Estimates, from a fitted model

For each compound: ML-estimated enthalpy of formation ΔH_f [eV/atom]; ML-estimated incompressibility [GPa]; ML-estimated melting temperature T_m [kelvin]
Cs2LuAgBr6, -1.87, 22, 980
P-1 ZnH6Br2O3, -1.08, 19, 480
ErO3Rh, -2.52, 200, 2000
TbO3, -2.45, 110, 1400
Li4Te2I6O27, -0.77, 40, 740
LaGe3, -0.58, 67, 1400
Dy2SrMn2Ge2B5, -0.60, 130, 1900
Sn2Lu6RhRu14, -0.37, 180, 1900